Machine-learning estimates, not calculations

{"formula": "monoclinic HfO2", "case": "Ca at a Hf site next to Ca on the Hf site", "xc": "estimated HSE06", "remark": "shallow levels aren't counted", "-1/-2 ionization level above the VBM [eV]": 1.1}